{"compound": "BSTa₂", "space_group": "P6₃/mmc, no. 194", "method": "ML-r²SCAN", "formation energy per atom [eV per atom]": -0.9}